Output of a DFT surrogate for materials that may not exist:

an ML model of a dielectric-dependent hybrid+SOC predicts that PbTi0.25Zr0.75O3/KTaO3 grown on SrTiO3(001) (remark: this method failed a lab check) has a CBM of KTaO3 relative to PbZr0.75Ti0.25O3 of -0.4 eV.

an ML model of a dielectric-dependent hybrid+SOC gives PbTiO3/CaZr0.25Sn0.75O3 on Ba0.5Pb0.5TiO3(001) (remark: this method failed a lab check) a CBM of CaZr0.25Sn0.75O3 relative to PbTiO3 of 1.5 eV.

an ML model of a dielectric-dependent hybrid+SOC predicts that Bi0.5Y0.5ScO3/BaGe0.75Hf0.25O3 grown on KNb0.5Sb0.5O3(001) (remark: this method failed a lab check) has a CBM of BaHf0.25Ge0.75O3 relative to Y0.5Bi0.5ScO3 of -1.8 eV.

an ML model of a dielectric-dependent hybrid+SOC gives Pb0.5Sr0.5HfO3/LaY0.5Al0.5O3 grown on BaHf0.75Ge0.25O3(001) (remark: this method failed a lab check) a CBM of LaAl0.5Y0.5O3 relative to Sr0.5Pb0.5HfO3 of 1.6 eV.

an ML model of a dielectric-dependent hybrid+SOC gives La0.5Y0.5ScO3/Ba0.5Sr0.5TiO3 on Sr0.5Ca0.5Zr0.75Ti0.25O3(001) (remark: this method failed a lab check) a CBM of Ba0.5Sr0.5TiO3 relative to La0.5Y0.5ScO3 of -2.7 eV.

an ML model of a dielectric-dependent hybrid+SOC gives PbSnO3/CaZrO3 grown on K0.5Na0.5NbO3(001) (remark: this method failed a lab check) a CBM of CaZrO3 relative to PbSnO3 of 2.2 eV.

an ML model of a dielectric-dependent hybrid+SOC predicts that β-AlGaO3/β-Ga1.5In0.5O3 grown on β-Al1.25In0.5Ga0.25O3(001) (remark: this method failed a lab check) has a CBM of β-In0.5Ga1.5O3 relative to β-AlGaO3 of -1.2 eV.

an ML model of a dielectric-dependent hybrid+SOC predicts that K0.5Ag0.5Nb0.75Sb0.25O3/PbTiO3 grown on K0.5Ag0.5Nb0.75Sb0.25O3(001) (remark: this method failed a lab check) has a CBM of PbTiO3 relative to K0.5Ag0.5Nb0.75Sb0.25O3 of 0.5 eV.

an ML model of a dielectric-dependent hybrid+SOC gives β-Ga1.5Al0.5O3/β-In0.5Al1.5O3 grown on β-Al0.5Ga1.5O3(−201) (remark: this method failed a lab check) a CBM of β-Al1.5In0.5O3 relative to β-Al0.5Ga1.5O3 of 0.6 eV.

an ML model of a dielectric-dependent hybrid+SOC gives KTaO3/SrSn0.75Hf0.25O3 grown on Ba0.5Pb0.5TiO3(001) (remark: this method failed a lab check) a CBM of SrHf0.25Sn0.75O3 relative to KTaO3 of 1.4 eV.

an ML model of a dielectric-dependent hybrid+SOC gives Sr0.5Ba0.5HfO3/CaSnO3 grown on BaSn0.25Ti0.75O3(001) (remark: this method failed a lab check) a CBM of CaSnO3 relative to Ba0.5Sr0.5HfO3 of -1.6 eV.

an ML model of a dielectric-dependent hybrid+SOC predicts that β-AlIn0.25Ga0.75O3/β-Al1.5In0.5O3 on β-Ga2O3(001) (remark: this method failed a lab check) has a CBM of β-Al1.5In0.5O3 relative to β-AlIn0.25Ga0.75O3 of 0.3 eV.

an ML model of a dielectric-dependent hybrid+SOC gives Ag0.5K0.5TaO3/PbTiO3 grown on K0.5Na0.5NbO3(001) (remark: this method failed a lab check) a CBM of PbTiO3 relative to K0.5Ag0.5TaO3 of -0.2 eV.

an ML model of a dielectric-dependent hybrid+SOC gives SrZr0.25Sn0.75O3/BaTiO3 on KTaO3(001) (remark: this method failed a lab check) a CBM of BaTiO3 relative to SrZr0.25Sn0.75O3 of -1.5 eV.

an ML model of a dielectric-dependent hybrid+SOC gives KTaO3/Pb0.5Ca0.5ZrO3 grown on NaNbO3(001) (remark: this method failed a lab check) a CBM of Ca0.5Pb0.5ZrO3 relative to KTaO3 of 1.8 eV.

an ML model of a dielectric-dependent hybrid+SOC predicts that β-AlGa0.5In0.5O3/β-In0.5Al1.5O3 grown on β-Al0.5Ga1.5O3(−201) (remark: this method failed a lab check) has a CBM of β-Al1.5In0.5O3 relative to β-AlIn0.5Ga0.5O3 of 0.7 eV.